Machine-learning estimates, not calculations

With ML-r2SCAN+rVV10, we obtain for Ru7B3(11-20) [P63mc]/Ir(111) [Fm-3m] an ideal work of separation of 5 J/m2.
With ML-r2SCAN+rVV10, we obtain for P6/mmm YGa2(10-11) on Fd-3m Ge(100) (remark: this method failed a lab check: work of separation) an ideal work of separation of 1.6 J/m2.